formula, symmetry, method, remark, result
a-GeAs₃Se₆, -, ML-DFT-HSE06, a learned potential made the glass, predicted E_g (without band tails) 2.3 eV
In₂Ti₄O₁₁, C2, ML-r²SCANh, -, static dielectric constant κ 36
LaGdHf₂O₇, Cmcm, ML-DFT-r2SCAN, -, B_0 178 GPa
NaLa₇Zr₆N₁₄, P4̄2m, ML-DFT-r2SCAN, -, predicted electronic band gap 0.0 eV